ML-DFT-r2SCAN predicts that amorphous TiO2-HfO2-La2O3 (45 mol% HfO2 and 4.7 mol% La2O3, balance TiO2) (remark: a learned potential made the glass) has a total dielectric constant (electronic + ionic) of 23.9. ML-DFT-r2SCAN gives amorphous Sn8Se92 (remark: a learned potential made the glass) a total dielectric constant (electronic + ionic) of 9.1.